{"compound": "CuNiRhZn", "space_group": "F-43m", "method": "ML-r²SCAN", "estimated energy band gap [eV]": 0.0}
{"compound": "Mg5Be2As2Te4", "space_group": "P-3m1", "system": "neutral vacancy on the Te sublattice, Te-rich limit", "method": "ML-r²SCAN+rVV10", "formation enthalpy [eV]": 3.7}
{"compound": "InGa2Sb3(010) surface", "space_group": "Cmc21", "method": "ML-r²SCAN", "surface energy [J/m2]": 0.4}
{"compound": "Sm2TiO5", "space_group": "Pnma", "method": "ML-r²SCAN", "remark": "without LO-TO splitting", "highest phonon wavenumber at q = 0 (without LO–TO splitting) [cm-1]": 848}
{"compound": "junction between InAs1−xPx (x = 0.9375) and InxAl1−xAs (x = 0.6875) on a (001) InP substrate", "method": "ML-HSE06 + spin-orbit coupling", "remark": "this method failed a lab check", "conduction band lineup (In0.6875Al0.3125As measured from InAs0.0625P0.9375) [eV]": 0.0}
{"compound": "Li2ZnMn3O8", "space_group": "P213", "system": "(110) surface", "method": "ML-r²SCAN+U", "surface energy [J/m2]": 1.3}
{"compound": "largely disordered HfRu/a-ZrO2 gate stack", "method": "ML-r²SCAN", "remark": "a learned potential made the glass", "work of separation W_sep without relaxation [J/m2]": 4.3}
{"compound": "C13H16Ru", "space_group": "Cmm2", "system": "at 300 K", "method": "ML-r²SCAN", "lattice thermal conductivity κ_pure of isotopically pure material [W/mK]": 1.6}
{"compound": "junction between LaxY1−xScO3 (x = 0.5) and YGaxLu1−xO3 (x = 0.25) on a (001) Ba0.5Pb0.5TiO3 substrate", "method": "an ML model of a dielectric-dependent hybrid + spin-orbit coupling", "remark": "this method failed a lab check", "valence band lineup (La0.5Y0.5ScO3 measured from YGa0.25Lu0.75O3) [eV]": -0.3}
{"compound": "Ca2As2Te(101) surface", "space_group": "I4/mmm", "method": "ML-r²SCAN+rVV10", "surface energy [J/m2]": 0.6}
{"compound": "Ni3VSe4", "space_group": "I-42m", "method": "ML-PBEsol + spin-orbit coupling", "intrinsic resistivity at 300 K [μΩ-cm]": 87}
{"compound": "1L WS2/As (01-12) interface", "method": "ML-r²SCAN+rVV10", "ideal work of separation (unrelaxed) [J/m2]": 0.4}
{"compound": "junction between AlxGa1−xAs (x = 0.0625) and GaP1−xSbx (x = 0.4375) on a (001) ZnSe substrate", "method": "ML-HSE06 + spin-orbit coupling", "remark": "this method failed a lab check", "valence band lineup (Al0.0625Ga0.9375As measured from GaP0.5625Sb0.4375) [eV]": -0.4}
{"compound": "BiNiO(SbO4)", "space_group": "P-1", "system": "(001) surface plane, from the bulk band edges", "method": "ML-HSE06", "valence band maximum below the vacuum level [eV]": 6.1}
{"compound": "NaCuTiSe3", "space_group": "P21/m", "method": "ML-rev-vdW-DF2", "estimated energy band gap [eV]": 0.0}
{"compound": "junction between In0.375Ga0.625As0.875P0.125 and In0.5Al0.375Ga0.125As on a (110) GaAs substrate", "method": "ML-HSE06 + spin-orbit coupling", "remark": "this method failed a lab check", "conduction band lineup (In0.5Al0.375Ga0.125As measured from In0.375Ga0.625As0.875P0.125) [eV]": 0.2}
{"compound": "Cu2AgAu4", "space_group": "I4/mmm", "method": "ML-HSE06", "estimated energy band gap [eV]": 0.0}
{"compound": "SrMg2As2", "space_group": "P-3m1", "system": "Mo substituting for As", "method": "ML-r²SCAN+rVV10 with HSE06 band edges", "remark": "further charges may be stable", "(+/0) charge transition level above the VBM [eV]": 0.5}
{"compound": "Pnma TiSi(001) on Fm-3m PbSe(100)", "method": "ML-r²SCAN+rVV10", "remark": "this method failed a lab check", "work of interfacial separation [J/m2]": 1.1}
{"compound": "Sn3TiO5", "space_group": "P21", "system": "neutral vacancy on the O sublattice, O-rich limit", "method": "ML-r²SCAN", "formation enthalpy [eV]": 4.5}
{"compound": "CaCdGa(121) surface", "space_group": "Pnma", "method": "ML-r²SCAN+rVV10", "vacuum work function [eV]": 3.5}
{"compound": "glassy Si-La-Y-B-O-N (cation ratio Si:La:Y:B = 41:36:12:11, N/(N+O) = 0.8)", "method": "ML-r²SCAN", "remark": "a learned potential made the glass", "zero-frequency dielectric constant": 18}
{"compound": "Ti3AlC2 (0001) on InSb (110)", "method": "ML-r²SCAN+rVV10 with HSE06 band edges", "remark": "this method failed a lab check", "electron Schottky barrier [eV]": -0.3}
{"compound": "a-Si0.7Ge0.3O2/1L WSe2 interface", "method": "ML-r²SCAN with hybrid band edges", "remark": "a learned potential made the glass; this method failed a lab check", "conduction-band offset ΔEc (Si0.7Ge0.3O2 relative to WSe2) [eV]": 1.5}